Compound, Functional, Interfacial dipole [eV]
AlAs(110)/CaO2(001) junction, ML-r2SCAN+rVV10, 0.64
RuSi(110)/PbSb2O6(11-20) junction, ML-r2SCAN+rVV10, 0.18
"P63mc ZnS(10-10) [4H polytype] on Cccm SrGa2Te4(110), fit 2", ML-r2SCAN+rVV10, 0.41
MgH2(110)/Ba3MgNb2O9(11-20) junction, ML-r2SCAN+rVV10, 1.15
InGaN2(010) [wurtzite (10-10)]/SiO2(101) (P41212) junction, ML-r2SCAN+rVV10, -2.71
P21/c Mg3P2O8(011) on F-43m AlSb(110), ML-r2SCAN+rVV10, -0.19
"ZrRu(100)/BaS(100) junction, lattice match 2", ML-r2SCAN+rVV10, 1.93
Pm-3m LaCd(111) on F-43m CdTe(110), ML-r2SCAN+rVV10, -1.64
ZnF2(110)/AlP(110) junction, ML-r2SCAN+rVV10, 0.13
F-43m TiPtSn(110) on P-31m CaSb2O6(10-12), ML-r2SCAN+rVV10, -0.16
Cs2TeBr6(100)/CaMgC2O6(21-34) junction, ML-r2SCAN+rVV10, -0.70
Cmcm InI(010) on Fd-3m Si(110), ML-r2SCAN+rVV10, -1.11
Ga2AsP(100) [zincblende (110)]/InGaAs2(112) [zincblende (110)] junction, ML-r2SCAN+rVV10, 0.13
ZnCr2O4(100)/Zn2SiO4(21-31) junction, ML-r2SCAN+rVV10, 0.34
BiPO4(0001)/Ge2ON2(110) junction, ML-r2SCAN+rVV10, 0.17
"rhombohedral Al2O3(0001)/tetragonal PbTiO3(100) junction, lattice match 2", ML-r2SCAN+rVV10, 0.17
Pt6Si5(001)/Bi2TeO5(100) junction, ML-r2SCAN+rVV10, 1.21
Au(110)/Au2O3(110) junction, ML-r2SCAN+rVV10, -1.31
KMgF3(100)/K2PdCl6(110) junction, ML-r2SCAN+rVV10, 0.13
R-3m Sr3V2O8(0001) on F-43m InAs(100), ML-r2SCAN+rVV10, -2.71
Au(111)/HgO(11-20) (P63mc) junction, ML-r2SCAN+rVV10, -0.02
MgO2H2(0001)/MgSiN2(010) junction, ML-r2SCAN+rVV10, -2.42
"SrGd2O4(100)/K3As(10-10) junction, lattice match 2", ML-r2SCAN+rVV10, -0.05
"ThN(100)/KTaO3(110) junction, lattice match 2", ML-r2SCAN+rVV10, -1.60
Ia-3 Ho2O3(100) on Pca21 HfO2(100), ML-r2SCAN+rVV10, -1.15
Cu(110)/trigonal La2O3(0001) junction, ML-r2SCAN+rVV10, 1.48
NiSi2(110)/GaAs(111)B junction, ML-r2SCAN+rVV10, -0.41
tetragonal GeO2(110)/Sb2TeSe2(0001) junction, ML-r2SCAN+rVV10, 0.92
NiSb2(010)/ZnRh2O4(100) junction, ML-r2SCAN+rVV10, -0.69
monoclinic HfO2(10-1)/GaP(110) junction, ML-r2SCAN+rVV10, -0.99
HfSiS(001)/AlGaAs2(001) [zincblende (100)] junction, ML-r2SCAN+rVV10, -0.25
LuIr2(111)/SnTe(110) junction, ML-r2SCAN+rVV10, -0.42